Surrogate-model predictions

Compound; Symmetry; Case; Functional; Result
4H-SiC; P63mc; pair made of a Zn substitutional on Si and a B substitutional on Si; estimated hybrid DFT (HSE06); binding energy (positive if they attract) (B_Si(-1) + Zn_Si(-2) → B_Si–Zn_Si(-3)) -0.86 eV
monoclinic HfO2; P21/c; pair made of an interstitial Cu atom and a Cd substitutional on Hf; ML-hybrid DFT (HSE06); binding energy (positive if they attract) (Cd_Hf(-2) + Cu_i(+1) → Cd_Hf–Cu_i(-1)) 0.96 eV